monoclinic Sn12BiPIr2 in P2_1/c was studied in ML-DFT (r2SCAN), where its unscreened free-carrier plasma energy ħω_p equals 2.8 eV.
Within ML-r²SCAN+rVV10, rhombohedral AuSn2S in R-3m is found to have a cohesive energy with SOC of 3.6 eV/atom.
Within ML-r²SCAN+U, tetragonal SrRuSbO6 in P-4m2 is found to have a maximum ωLO(Γ) of 723 1/cm.
orthorhombic Ti9HfO20 in Pnma was studied in ML-r²SCAN + SOC, where its spin splitting ΔCB equals 0 meV.
A chromium-for-aluminum substitution (Cr_Al) in monoclinic GaAl2P3 in Cc was studied in ML-r²SCAN, against HSE06's band edges, where its deepest defect level measured from the nearest band edge equals 0.9 eV.
Within ML-DFT (r2SCAN), GeAgIn in P-3m1 is found to have a spectral extent of optical hyperbolicity of 0.00 eV.
Within ML-r²SCAN+rVV10, Ca2Mg6Sb5Au in P21 (at 300 K) is found to have a lattice thermal conductivity along [001] of 0.9 W/m·K.
Within ML-DFT (r2SCAN), monoclinic Ag2Al2TeS3 in C2 is found to have a maximum longitudinal piezoelectric coefficient d33* of 7 pC/N.
Within ML-DFT (r2SCAN), RbBa6ZnGaFe3Se12 in Pm is found to have an estimated bandgap volume deformation potential αV of 1.0 eV.
Within ML-r²SCAN + SOC, monoclinic Ga3AsSe3 in Cm is found to have a spin splitting ΔCB of 0 meV.
Pd4Si in P21/m was studied in ML-DFT (r2SCAN), where its D(EF) equals 0.38 per eV per atom.
ZnAu2SnTeS3 in Cm was studied in ML-r²SCAN+rVV10, where its CIELAB lightness L* equals 60.
rhombohedral YMg4Sc3Bi8 in R-3m was studied in ML-r²SCAN+rVV10, where its imaginary part of the interband dielectric function at 1.5 eV equals 14.
Within ML-DFT (r2SCAN), orthorhombic CeMnAs12Ru4 in Cmc2_1 is found to have a ΘD of 407 K.
Within ML-DFT (r2SCAN), monoclinic MnLa2S4 in C2/m is found to have a phonon band centre of 171 1/cm.
Within ML-DFT (r2SCAN), tetragonal Y3HfPd12 in P4/mmm is found to have an imaginary part of the interband dielectric function at 1.5 eV of 7.
Within ML-DFT (r2SCAN), monoclinic Ca3Ge2As4 in C2/c is found to have a width of the widest forbidden frequency range between phonon bands of 9 1/cm.
Within ML-r²SCAN+rVV10, P6_3/mmc CaIn2P2(10-10) deposited on Cmc2_1 SrBi2Ta2O9(100), coincidence cell 2 is found to have a shortest interfacial contact distance of 2.1 Å.
Within ML-DFT (r2SCAN), LaZr2Ir4Zn in R-3m is found to have a net magnetic moment μ of 0.00 μB per atom.
rhombohedral Cs3MnCrO8 in R3m was studied in ML-DFT (r2SCAN), where its sum of infrared (IR) band intensities equals 4695 km/mol.
Within ML-DFT (r2SCAN), SrScHf10 in Pmmm is found to have a Fermi-surface rms average of vF of 2.7 ×10⁵ m/s.
Within ML-r²SCAN+rVV10, Fm-3m Co(100) deposited on Pm-3m CuAu3(110) is found to have a Φ(film) − Φ(substrate) of -0.4 eV.
Within ML-r²SCAN+rVV10, tetragonal BaSr3Fe2Bi9 in P4/mmm is found to have a lowest free-carrier plasma energy of 1.4 eV.
Within ML-hybrid DFT (HSE06), monoclinic C10H12Ag2N2O6S8 in P2_1/c is found to have an estimated smallest direct band-gap energy Eg,dir of 2.6 eV.